These calculated values have been blurred a little, so none is exact.

With the approximate r2SCAN functional, the migration barrier (in all three dimensions) for interstitial tin diffusion in gallium(III) antimonide (2+ charge state) works out to 1.5 eV.
The approximate r2SCAN result for the migration barrier (along [0 1 0]) of interstitial carbon diffusion in gallia (C2/m, β-phase, 4+ charge state) is about 1.66 eV.
Based on approximate r2SCAN, the migration barrier (in all three dimensions) for interstitial bromine diffusion in gallium(III) arsenide (1+ charge state) is estimated at about 1.0 eV.
Checked the approximate HSE06 migration barrier (in all three dimensions) for diffusion of yttrium-site zirconium via yttrium vacancies in yttrium(III) oxide (Ia-3, bixbyite, 2- charge state) and got about 3.5 eV.
Going by approximate r2SCAN, the migration barrier (in all three dimensions) for interstitial tin diffusion in lanthanum aluminum oxide (R-3c, rhombohedral, 4+ charge state) (remark: In r2SCAN a form with the displaced host atom further from the guest, or the host further rearranged, lies up to 0.5 eV below the lowest compact form) should be 2.60 eV.
The migration barrier (in all three dimensions) that approximate HSE06 assigns to interstitial palladium diffusion in lithium metatantalate (R3c, rhombohedral, 2+ charge state, unpaired electrons: 2) (remark: If the spin changes on the way, to 0 unpaired electrons, the barrier in r2SCAN could be as low as 1.75 eV; If the spin changes on the way, to 0 unpaired electrons, the barrier in HSE06 could be as low as 1.71 eV) is 2.24 eV.
The migration barrier (in all three dimensions) for interstitial hafnium diffusion in aluminium arsenide (1+ charge state, unpaired electrons: 3) (remark: If the spin changes on the way, to 1 unpaired electrons, the barrier in r2SCAN could be as low as 1.39 eV), according to approximate HSE06, is about 2.3 eV.
With approximate r2SCAN, the migration barrier (within the (0 0 1) plane) for interstitial platinum diffusion in lanthanum(III) oxide (P-3m1, hexagonal, neutral charge state) is about 1.11 eV.
For the migration barrier (within the (0 0 1) plane) of interstitial nickel diffusion in zinc(II) oxide (2+ charge state, unpaired electrons: 2), approximate r2SCAN yields 1.3 eV.
The entry for interstitial indium diffusion in zirconium orthosilicate (I4_1/amd, zircon-type, 3+ charge state) records the approximate r2SCAN migration barrier (along [0 0 1]) as 0.7 eV.
The approximate r2SCAN number for the migration barrier (within the (0 0 1) plane) of diffusion of beryllium-site copper via beryllium vacancies in beryllia (P6_3mc, wurtzite, 2- charge state, unpaired electrons: 1) is about 2.25 eV.
Entry for In migration by the vacancy mechanism in Si (Fd-3m, diamond-cubic, on Si's site, paired with a vacancy of Si, charge 0, unpaired electrons: 1): approximate r2SCAN migration barrier (in all three dimensions) = 1.89 eV.
